Machine-learning estimates, not calculations

wurtzite GaN (space group P63mc), Ni on Ga's site next to interstitial Na | ML-HSE06 hybrid DFT | pair binding energy (energy released on pairing) for (Ni_{Ga}–Na_{i})^1+ formed from Ni_{Ga}^0 + Na_{i}^1+: 0.15 eV
monoclinic HfO2 (space group P21/c), Si on Hf's site next to interstitial Na | ML-HSE06 hybrid DFT | pair binding energy (energy released on pairing) for (Si_{Hf}–Na_{i})^0 formed from Si_{Hf}^1- + Na_{i}^1+: 1.07 eV
β-gallium oxide, Ti_{Ga}-H_{i} | ML-predicted HSE06 hybrid DFT | pair binding energy (energy released on pairing) for (Ti_{Ga}–H_{i})^1+ formed from Ti_{Ga}^0 + H_{i}^1+: 0.02 eV
monoclinic zirconia, Y_{Zr}-O_{i} | ML-estimated HSE06 hybrid DFT | pair binding energy (energy released on pairing) for (Y_{Zr}–O_{i})^1- formed from Y_{Zr}^1- + O_{i}^0: 0.28 eV
rutile germanium dioxide (space group P4_2/mnm), Li_{Ge}-O_{i} | surrogate HSE06 hybrid DFT | pair binding energy (energy released on pairing) for (Li_{Ge}–O_{i})^1- formed from Li_{Ge}^1- + O_{i}^0: 2 eV
zincblende SiGe, Cu_{i}-Cu_{i}, ordered mixed crystal | ML-HSE06 hybrid DFT | pair binding energy (energy released on pairing) for (Cu_{i}–Cu_{i})^0 formed from Cu_{i}^1- + Cu_{i}^1+: 0.94 eV
β-silicon nitride, B_{Si}-I_{N} | ML-HSE06 hybrid DFT | pair binding energy (energy released on pairing) for Fermi energy at mid-gap: 2.73 eV
indium gallium zinc oxide (space group P2/m), defect pair of titanium replacing indium and boron replacing zinc, chemically ordered alloy | ML-estimated HSE06 hybrid DFT | pair binding energy (energy released on pairing) for neutral pair from neutral constituents: -0.18 eV